crystalline TaAlN2 on amorphous HfO2 by ML-r²SCAN (remark: a learned potential made the glass) → unrelaxed W$_{ad}$ 2.59 J/m^2
Tc$_{3}$Mo gate on amorphous SiO$_{2}$ by ML-r²SCAN (remark: a learned potential made the glass) → unrelaxed W$_{ad}$ 1.55 J/m^2
NiSc on amorphous HfO2 by ML-r²SCAN (remark: a learned potential made the glass) → unrelaxed W$_{ad}$ 3.50 J/m^2
crystalline Nb$_{3}$HfN$_{4}$ gate on amorphous ZrO$_{2}$, with 7 O/nm² at the interface by ML-r²SCAN (remark: a learned potential made the glass) → unrelaxed W$_{ad}$ 4.49 J/m^2